GeAsSe (001) contacted by Ti2GaN (0001)
functional: ML-r2SCAN+rVV10 with HSE06 band edges
remark: this method failed a lab check
electron barrier: 1.28 eV

SeO2 (100) contacted by CoSi (111)
functional: ML-r2SCAN+rVV10 with HSE06 band edges
remark: this method failed a lab check
electron barrier: 2.01 eV

tetragonal ZrO2 (001) contacted by PaN (100)
functional: ML-r2SCAN+rVV10 with HSE06 band edges
remark: this method failed a lab check
electron barrier: 0.91 eV

BaO (100) contacted by ThGe (100)
functional: ML-r2SCAN+rVV10 with HSE06 band edges
remark: this method failed a lab check
electron barrier: 0.18 eV